Estimated by a model fitted to DFT

Formula & Symmetry & Case & Method & Remark & Result \\
\hline
alpha-quartz SiO2 & No. 154 & Fe_Si-P_Si complex & surrogate HSE06 & shallow levels aren't counted & trap level Et − Ev (0/+1) 1.18 eV \\
gallium arsenide (GaAs) & - & interstitial S (S_i) diffusion, charge state +2 & ML-r2SCAN & - & migration barrier 1.21 eV \\
β-Si3N4 & No. 176 & B_Si-K_Si complex & ML-predicted HSE06 & - & E_bind (energy released on pairing) for Fermi level at the valence band maximum 1.66 eV \\
4H-SiC & No. 186 & Bi_C-C_Si complex & estimated HSE06 & - & E_bind (energy released on pairing) for (Bi_C-C_Si)[-1] from Bi_C[-1] + C_Si[0] 2.13 eV \\
polar orthorhombic HfO2 & No. 29 & As_O-Mo_Hf complex & surrogate HSE06 & shallow levels aren't counted & trap depth Ec − Et (-5/-4) 0.33 eV \\
monoclinic ZrO2 & P21/c & Te on O's site next to Y on Zr's site & estimated HSE06 & - & E_bind (energy released on pairing) for Fermi level in the middle of the gap 0.28 eV \\
diamond cubic Si & Fd-3m & interstitial Cu next to interstitial Fe & estimated HSE06 & shallow levels aren't counted & trap level Et − Ev (0/+1) 0.92 eV \\
beta-Ga2O3 & C2/m & Cu on Ga's site next to Lu on Ga's site & surrogate HSE06 & - & E_bind (energy released on pairing) for (Cu_Ga-Lu_Ga)[-2] from Cu_Ga[-2] + Lu_Ga[0] 0.15 eV \\